ML estimates (not simulated directly)

film of a-LaO0.91N0.39 on InAs by ML-r2SCAN with hybrid band edges (remark: a learned potential made the glass; this method failed a lab check) -> conduction band discontinuity ΔEc (positive if higher in La1O0.91N0.39) 2.09 eV
amorphous Y0.6Nb0.4O1.16P0.5 on GaN by ML-r2SCAN with hybrid band edges (remark: a learned potential made the glass; this method failed a lab check) -> conduction band discontinuity ΔEc (positive if higher in Y0.6Nb0.4O1.16P0.5) 0.88 eV
film of a-Si0.8Be0.2O1.8 on ML WSe2 by ML-r2SCAN with hybrid band edges (remark: a learned potential made the glass; this method failed a lab check) -> conduction band discontinuity ΔEc (positive if higher in Si0.8Be0.2O1.8) 2.32 eV
film of a-Y0.8Hf0.2O1.6 on InGaSb2 by ML-r2SCAN with hybrid band edges (remark: a learned potential made the glass; this method failed a lab check) -> conduction band discontinuity ΔEc (positive if higher in Y0.8Hf0.2O1.6) 2.82 eV
film of a-Nb0.8Hf0.2O2.4 on 4H-SiC by ML-r2SCAN with hybrid band edges (remark: a learned potential made the glass; this method failed a lab check) -> conduction band discontinuity ΔEc (positive if higher in Nb0.8Hf0.2O2.4) -0.13 eV
film of a-Ta0.9Ga0.1O2.4 on ML MoS2 by ML-r2SCAN with hybrid band edges (remark: a learned potential made the glass; this method failed a lab check) -> conduction band discontinuity ΔEc (positive if higher in Ta0.9Ga0.1O2.4) 1.15 eV
film of a-SiO1.45N0.36 on Si3Ge by ML-r2SCAN with hybrid band edges (remark: a learned potential made the glass; this method failed a lab check) -> conduction band discontinuity ΔEc (positive if higher in Si1O1.45N0.36) 3.02 eV
film of a-Y0.9Ta0.1O1.6 on InP by ML-r2SCAN with hybrid band edges (remark: a learned potential made the glass; this method failed a lab check) -> conduction band discontinuity ΔEc (positive if higher in Y0.9Ta0.1O1.6) 2.45 eV
amorphous Si0.9Zr0.1O1.71N0.19 on Si by ML-r2SCAN with hybrid band edges (remark: a learned potential made the glass; this method failed a lab check) -> conduction band discontinuity ΔEc (positive if higher in Si0.9Zr0.1O1.71N0.19) 2.60 eV
film of a-Ca0.6Si0.4O1.4 on ML MoTe2 by ML-r2SCAN with hybrid band edges (remark: a learned potential made the glass; this method failed a lab check) -> conduction band discontinuity ΔEc (positive if higher in Ca0.6Si0.4O1.4) 2.88 eV
film of a-Ge0.6Si0.4O1.71N0.19 on ML MoS2 by ML-r2SCAN with hybrid band edges (remark: a learned potential made the glass; this method failed a lab check) -> conduction band discontinuity ΔEc (positive if higher in Ge0.6Si0.4O1.71N0.19) 1.46 eV
film of a-Y0.6Zr0.4O1.7 on InP by ML-r2SCAN with hybrid band edges (remark: a learned potential made the glass; this method failed a lab check) -> conduction band discontinuity ΔEc (positive if higher in Y0.6Zr0.4O1.7) 2.41 eV